Calculated results with some random noise added

monoclinic HfO2 (P2_1/c), S–Ti complex (S_{O}–Ti_{Hf}) | approximate HSE06 hybrid DFT | pair binding energy for (S_{O}-Ti_{Hf})^0 formed from S_{O}^0 + Ti_{Hf}^0 (positive means attraction): 0.4 eV
ZrO2 (P21/c), N migration by the vacancy mechanism, monoclinic, on O's site, paired with a vacancy of O, charge -1 | approximate HSE06 hybrid DFT | migration energy (Em) parallel to [0 1 0]: 2.9 eV
β-Ga2O3 (C2/m), Mg–Zn complex (Mg_{Ga}–Zn_{Ga}) | approximate HSE06 hybrid DFT (remark: the host may rearrange around Mg_Ga–Zn_Ga(+1)) | ε(+/0) − Ev: 1.17 eV
Si, As–vacancy pair (As_{Si}–v_{Si}) | approximate HSE06 hybrid DFT | pair binding energy for neutral pair from neutral constituents (positive means attraction): 1.78 eV
h-BN, vacancy–H complex (v_{B}–H_{i}) | approximate HSE06 hybrid DFT | ε(−/2−) − Ev: 3.54 eV
GaN, Li–Sc complex (Li_{Ga}–Sc_{Ga}) | approximate HSE06 hybrid DFT | pair binding energy for (Li_{Ga}-Sc_{Ga})^- formed from Li_{Ga}^- + Sc_{Ga}^0 (positive means attraction): 0.03 eV
rhombohedral LaAlO3 (R-3c), F on O's site next to N on O's site | approximate HSE06 hybrid DFT (remark: the host may rearrange around F_O–N_O(+2)) | pair binding energy for (F_{O}-N_{O})^2+ formed from F_{O}^+ + N_{O}^+ (positive means attraction): 0.03 eV
alpha-Al2O3, O–O complex (O_{i}–O_{i}) | approximate HSE06 hybrid DFT (remark: O_i–O_i(-4) may not be converged) | pair binding energy for n-type limit, EF = Ec (positive means attraction): 0.4 eV